formula & theory & remark & hole barrier from the first layer into the second [eV] \\
\hline
In0.875Ga0.125N/In0.3125Al0.1875Ga0.5N on GaN(10−10) & ML-HSE06 + SOC & this method failed a lab check & 0.55 \\
interface of Hg$_{0.5625}$Cd$_{0.3125}$Mg$_{0.125}$Te with CdTe, strained to Cd$_{0.375}$Mg$_{0.625}$Te (001) & ML-HSE06 + SOC & this method failed a lab check & 0.21 \\
interface of Cd$_{0.75}$Zn$_{0.25}$Se with AlSb, strained to InP$_{0.625}$Sb$_{0.375}$ (001) & ML-HSE06 + SOC & this method failed a lab check & -1.07 \\
interface of GaAs with Ga$_{0.4375}$In$_{0.5625}$P, strained to In$_{0.25}$Ga$_{0.75}$As (001) & ML-HSE06 + SOC & this method failed a lab check & 0.46 \\
interface of In$_{0.5}$Ga$_{0.5}$As$_{0.125}$P$_{0.875}$ with In$_{0.4375}$Ga$_{0.5625}$As$_{0.9375}$Sb$_{0.0625}$, strained to GaAs (001) & ML-HSE06 + SOC & this method failed a lab check & -0.65 \\
interface of In$_{0.5625}$Al$_{0.4375}$As$_{0.625}$P$_{0.375}$ with Zn$_{0.375}$Cd$_{0.1875}$Mg$_{0.4375}$S$_{0.6875}$Se$_{0.3125}$, strained to InP (001) & ML-HSE06 + SOC & this method failed a lab check & 1.11 \\
interface of Mg$_{0.1875}$Cd$_{0.0625}$Zn$_{0.75}$O with Al$_{0.75}$In$_{0.25}$N, strained to AlN (0001) & ML-HSE06 + SOC & this method failed a lab check & 0.15 \\
interface of GaSb with In$_{0.6875}$Ga$_{0.3125}$As$_{0.3125}$P$_{0.6875}$, strained to GaSb (110) & ML-HSE06 + SOC & this method failed a lab check & 0.63 \\
interface of Cd$_{0.875}$Zn$_{0.125}$Se with Ga$_{0.625}$Al$_{0.375}$P, strained to InP (001) & ML-HSE06 + SOC & this method failed a lab check & -0.47 \\
Si0.5Ge0.5/Si0.78125Ge0.21875 on Si0.25Ge0.75(110) & ML-HSE06 + SOC & this method failed a lab check & 0.15 \\
interface of Al$_{0.75}$In$_{0.25}$P with In$_{0.1875}$Al$_{0.8125}$As$_{0.75}$Sb$_{0.25}$, strained to AlAs$_{0.375}$P$_{0.625}$ (001) & ML-HSE06 + SOC & this method failed a lab check & -1.11 \\
interface of In$_{0.375}$Al$_{0.1875}$Ga$_{0.4375}$As with In$_{0.9375}$Ga$_{0.0625}$As$_{0.625}$P$_{0.375}$, strained to InP (001) & ML-HSE06 + SOC & this method failed a lab check & 0.01 \\